Estimates, from a fitted model

Columns: ML-estimated total thermal conductivity [W/m·K]; ML-estimated Debye temperature Θ_D [K]; ML-estimated melting temperature T_m [kelvin]; ML-estimated Young's modulus [GPa]; ML-estimated enthalpy of formation [eV/atom]
Ba0.58Sr0.42SnO3 is 3.70 513 2054 230 -2.59
Sm2Hf2O7 is 1.96 459 2625 235 -3.84
Ba0.1Sr0.9TiO3 is 6.5 502 2161 257 -3.47
Yb5Ga2As6 is 1.99 224 1588 84 -1.08
LiY0.3Lu0.7F4 is 3.88 373 1128 92 -4.03
Ca3.5Dy0.5Bi3 is 0.93 186 1609 57 -0.99
Mn0.75Ni0.25H6C4S6 is 2.52 243 566 18.4 -0.11
ScSeF is 4.84 336 1727 94 -2.92
Y0.94Sb0.06Te3 is 21.5 183 1326 58 -0.98
C6Br6 is 2.70 168 574 16.2 0.10
YbEu2Sb2P3 is 2.69 210 1434 72 -1.03
F-43m Zr0.8Ti0.2NiSb is 6.8 333 1735 166 -0.73
CrAs2 is 6.4 431 1324 195 -0.22
Zn8CdAs6 is 1.78 252 1182 71 -0.25
P21/c Ge2Te3SO13 is 1.95 318 946 69 -1.43
Ca1.008Mg0.984Fe0.005Mn0.0027Zn0.0003C2O6 is 5.7 581 1313 119 -2.39